SnSe₂ monolayer/WSi₂(110) / ML-r²SCAN+rVV10 / work per unit area to rigidly separate the interface 2.6 J/m^2
monolayer MoS2 on Zn(0001) / ML-r²SCAN+rVV10 / work per unit area to rigidly separate the interface 0.5 J/m^2
SnSe₂ monolayer/VSe₂ / ML-r²SCAN+rVV10 / work per unit area to rigidly separate the interface 0.3 J/m^2
monolayer ZrNCl on Fe(110) / ML-r²SCAN+rVV10 / work per unit area to rigidly separate the interface 0.4 J/m^2
SnO monolayer/NbN(100) / ML-r²SCAN+rVV10 / work per unit area to rigidly separate the interface 1.2 J/m^2
ZrNCl monolayer/TiN(110) / ML-r²SCAN+rVV10 / work per unit area to rigidly separate the interface 1.2 J/m^2
WSi₂N₄ monolayer/Nb(100) / ML-r²SCAN+rVV10 / work per unit area to rigidly separate the interface 0.8 J/m^2
monolayer arsenene on Ta(100) / ML-r²SCAN+rVV10 / work per unit area to rigidly separate the interface 5.6 J/m^2
MoTe₂ monolayer/AuAl₂(111) / ML-r²SCAN+rVV10 / work per unit area to rigidly separate the interface 0.6 J/m^2
SnS monolayer/AuIn₂(111) / ML-r²SCAN+rVV10 / work per unit area to rigidly separate the interface 0.6 J/m^2
MoSe₂ monolayer/Nb₂CS₂ / ML-r²SCAN+rVV10 / work per unit area to rigidly separate the interface 0.4 J/m^2
MoSe₂ monolayer/Td-WTe₂ / ML-r²SCAN+rVV10 / work per unit area to rigidly separate the interface 0.3 J/m^2
WSi₂N₄ monolayer/Ag(111) / ML-r²SCAN+rVV10 / work per unit area to rigidly separate the interface 0.4 J/m^2
α-In₂Se₃ monolayer (octahedral In down)/Al(100) / ML-r²SCAN+rVV10 / work per unit area to rigidly separate the interface 4.0 J/m^2
InSe monolayer/Bi(0001) / ML-r²SCAN+rVV10 / work per unit area to rigidly separate the interface 0.3 J/m^2
monolayer GaS on Nb(100) / ML-r²SCAN+rVV10 / work per unit area to rigidly separate the interface 5.9 J/m^2
MoTe₂ monolayer/Pb(110) / ML-r²SCAN+rVV10 / work per unit area to rigidly separate the interface 0.4 J/m^2
antimonene monolayer/Pb(110) / ML-r²SCAN+rVV10 / work per unit area to rigidly separate the interface 0.4 J/m^2
monolayer PdSe2 on Pt(110) / ML-r²SCAN+rVV10 / work per unit area to rigidly separate the interface 2.0 J/m^2
InSe monolayer/Zn(101̄0) / ML-r²SCAN+rVV10 / work per unit area to rigidly separate the interface 0.3 J/m^2
SnO monolayer/ZrC(100) / ML-r²SCAN+rVV10 / work per unit area to rigidly separate the interface 0.6 J/m^2
monolayer WSSe (S side down) on CoSi2(111) / ML-r²SCAN+rVV10 / work per unit area to rigidly separate the interface 0.4 J/m^2
monolayer BiOCl on TaSe2 / ML-r²SCAN+rVV10 / work per unit area to rigidly separate the interface 0.2 J/m^2
PdSe₂ monolayer/TaN(110) / ML-r²SCAN+rVV10 / work per unit area to rigidly separate the interface 4.7 J/m^2
WSi₂N₄ monolayer/Sn(101) / ML-r²SCAN+rVV10 / work per unit area to rigidly separate the interface 0.3 J/m^2
MoSSe monolayer (S side down)/VN(100) / ML-r²SCAN+rVV10 / work per unit area to rigidly separate the interface 0.7 J/m^2
monolayer SnS on Ir(110) / ML-r²SCAN+rVV10 / work per unit area to rigidly separate the interface 3.6 J/m^2
SnSe₂ monolayer/Cd(101̄0) / ML-r²SCAN+rVV10 / work per unit area to rigidly separate the interface 0.7 J/m^2
Bi₂Se₃ monolayer/Ti₂CCl₂ / ML-r²SCAN+rVV10 / work per unit area to rigidly separate the interface 0.2 J/m^2
PtTe₂ monolayer/VSe₂ / ML-r²SCAN+rVV10 / work per unit area to rigidly separate the interface 0.3 J/m^2
monolayer BiOCl on CuZn(110) / ML-r²SCAN+rVV10 / work per unit area to rigidly separate the interface 0.3 J/m^2
monolayer GaTe on Ni(111) / ML-r²SCAN+rVV10 / work per unit area to rigidly separate the interface 1.1 J/m^2